# Output of a DFT surrogate (not first-principles results)

At the ML-r2SCAN level, Hf2BiP [P63/mmc] shows a wavelength (dip in reflectance) of 503 nm. According to ML-r2SCAN, SnPb2 [#64] has a wavelength (dip in reflectance) of 549 nm. At the ML-r2SCAN level, Ti6Fe5Ru [#71] shows a wavelength (dip in reflectance) of 473 nm. According to ML-r2SCAN, SrCaLa2Ir [#123] has a wavelength (dip in reflectance) of 472 nm. At the ML-r2SCAN level, Sc8Al3Zn16InSi4 [#164] shows a wavelength (dip in reflectance) of 468 nm. At the ML-r2SCAN level, RhIr2Ga8 [#12] shows a wavelength (dip in reflectance) of 520 nm. According to ML-r2SCAN, ZrVN [#129] has a wavelength (dip in reflectance) of 527 nm. According to ML-r2SCAN, SrCa6Sc5Pt2 [Immm] has a wavelength (dip in reflectance) of 439 nm.